MgPdAuAl (space group F$\bar{4}$3m) | ML-r2SCAN | longitudinal sound speed 4.44 km/s